Calculated results with some random noise added

According to approximate HSE06, La on Al's site next to Si on Al's site in corundum (Al2O3) has a pair binding energy for a Fermi level at mid-gap of 0.34 eV.

At the approximate HSE06 level, carbon in place of one silicon atom paired with a vacancy on the silicon site in low quartz (SiO2) (remark: the host may rearrange around C_Si–v_Si(-1); C_Si–v_Si can rearrange into a lower defect) shows a charge-conserving binding energy for C_Si(0) + v_Si(-1) → C_Si–v_Si(-1) of 1.02 eV.

At the approximate HSE06 level, a nearest-neighbor pair of a F atom at an interstitial site and a missing Ga atom in wurtzite GaN in P63mc (remark: v_Ga–F_i can rearrange into a lower defect; F_i can rearrange into a lower defect) shows a binding energy (positive if they attract) (v_Ga(0) + F_i(+1) → v_Ga–F_i(+1)) of 3.09 eV.

According to approximate HSE06, an extra H atom between lattice sites paired with a single Hf vacancy at nearest-neighbour distance in HfO2 in Pca21 (remark: the host may rearrange around v_Hf–H_i(+2); a lower state of v_Hf–H_i(+2) may be missing; v_Hf(0) can rearrange into a lower defect; the host may rearrange around v_Hf(0); v_Hf can rearrange into a lower defect) has a reaction energy gain for v_Hf(0) + H_i(+1) + h⁺ → v_Hf–H_i(+2) of 1.65 eV.

According to approximate HSE06, interstitial H in the first coordination shell of a single Sc atom replacing Si in 4H-SiC has a defect-pair binding energy for Sc_Si(-1) + H_i(-1) → Sc_Si–H_i(-2) of -0.11 eV.

At the approximate HSE06 level, Bi on the Si site next to an O interstitial in diamond cubic Si in Fd-3m shows a neutral complex dissociation energy of -0.14 eV.

At the approximate HSE06 level, the Ge_Ga-In_Ga pair in monoclinic Ga2O3 shows a neutral complex dissociation energy of -0.27 eV.

According to approximate HSE06, Hf at a site normally held by Al paired with a single Li atom replacing Al at nearest-neighbour distance in 2H-AlN has a binding energy (positive if they attract) (Hf_Al(+1) + Li_Al(-1) → Hf_Al–Li_Al(0)) of 0.97 eV.

According to approximate HSE06, a single Zn atom replacing In adjacent to the F interstitial in bixbyite In2O3 in Ia-3 (remark: Zn_In–F_i can rearrange into a lower defect; F_i can rearrange into a lower defect) has an energy released by the reaction Zn_In(-1) + F_i(0) → Zn_In–F_i(-1) of 0.63 eV.

At the approximate HSE06 level, Ti substituting for Si and the Mg-on-Si substitution side by side in beta-Si3N4 (remark: some electrons of Mg_Si–Ti_Si(-3) may be the host's own) shows a complex binding energy for total charge -3 of -1.14 eV.

At the approximate HSE06 level, C on the B sublattice with O substituting for N as its nearest neighbour in hexagonal BN shows a binding energy (positive if they attract) (C_B(-1) + O_N(0) → C_B–O_N(-1)) of 1.62 eV.

At the approximate HSE06 level, a complex of the Hf_Zr substitutional defect and the Ti_Zr substitutional defect at nearest-neighbour separation in monoclinic ZrO2 shows a fixed-charge binding energy for Hf_Zr(0) + Ti_Zr(0) → Hf_Zr–Ti_Zr(0) of -0.46 eV.